Estimates from a network trained on simulations (not simulated directly)

melt-quenched amorphous silicon yttrium aluminum oxynitride (Y/(Si+Y+Al) = 0.19, Al/(Si+Y+Al) = 0.1, N/(N+O) = 0.32) was studied in ML-r2SCAN+rVV10 (remark: a learned potential made the glass), where its tensile modulus equals 124 GPa.